Estimated by a model fitted to DFT

{"compound": "monoclinic HfO2", "space_group": "P21/c", "system": "Fe on Hf's site next to Se on O's site", "method": "ML-DFT-HSE06", "remark": "shallow levels aren't counted", "E(+7/+6) - E_VBM [eV]": 0.4}
{"compound": "4H-CSi", "space_group": "P63mc", "system": "(Ca_C–C_Si) defect complex", "method": "ML-predicted DFT-HSE06", "remark": "shallow levels aren't counted", "E(+1/0) - E_VBM [eV]": 1.28}